Estimated by a model fitted to DFT

Within surrogate r²SCAN+rVV10, Im-3m Li(111) grown on P63/mmc Tc(0001) is found to have a work of separation of 2.2 J/m². R-3m PtCoO2(0001) on Fm-3m DyH2(111) was studied in surrogate r²SCAN+rVV10, where its work of separation equals 5 J/m². Within surrogate r²SCAN+rVV10, P-6m2 TaN(11-20) grown on Cmcm HfSi2(010) is found to have a work of separation of 3.6 J/m². Within surrogate r²SCAN+rVV10, Fm-3m Yb(111) on I4/mmm MoSi2(101) is found to have a work of separation of 2.6 J/m². Pnma Cs2S(001) on P4/nmm BiOBr(001) was studied in surrogate r²SCAN+rVV10, where its work of separation equals 0.3 J/m². Within surrogate r²SCAN+rVV10, P4/mbm V3B2(110) on I4/mcm CoSn2(101) is found to have a work of separation of 3.9 J/m². P21/c NdS2(100) grown on F-43m ZnSe(100) was studied in surrogate r²SCAN+rVV10, where its work of separation equals 0.9 J/m². Within surrogate r²SCAN+rVV10, Fd-3m TiW(111) [bcc (111)] grown on R-3m KErS2(10-14) (remark: this method failed a lab check: work of separation) is found to have a work of separation of 1.6 J/m².